A fitted model's guesses for real and hypothetical materials

ML-r²SCAN+rVV10 with HSE06 band edges run on SrZn2As2 (10-11)/hexagonal CdS (10-10) heterojunction finished: valence offset (film less substrate) = 1.74 eV
ML-r²SCAN with HSE06 band edges run on RuO2 deposited on Ge (110) (remark: this method failed a lab check) finished: electron barrier = 0.46 eV